Take the ML-estimated room-temperature thermal conductivity of PPdSn to be 0.211 W/(cm K).
The ML-estimated total thermal conductivity associated with PSe2V2 is 9.6 W/(m K).
Specification: ML-estimated thermal conductivity k of AgGdS8SbSc3, 2.0 W m⁻¹ K⁻¹
Lab notebook, p. 12: Nd2ZnO4 (C2/m), ML-estimated heat conductivity = 2.84 W/mK
The standard ML-estimated thermal conductivity of Ca2O11Se2Te2Zn is 0.80 W/(m K).
Update: CsI2Tl ML-estimated heat conductivity is 0.21 W/(m K).
Ga1.72Fe0.28O3's ML-estimated thermal conductivity k is 6.8 W/(m K).
pretty sure the ML-estimated total thermal conductivity of Ti0.5Y0.5O1.926 is 2.72 W/(m K)
Typical ML-estimated thermal conductivity of CdAg2O2: 0.54 W/(m K)
The tabulated ML-estimated thermal conductivity of AsKS2 is 0.0124 W/(cm K).
The ML-estimated thermal conductivity of Cu3In4O12Sr3 at room temperature is 0.0103 W/(cm K).
The tabulated ML-estimated heat conductivity of CoO8RbS2 is 2.9 W/(m K).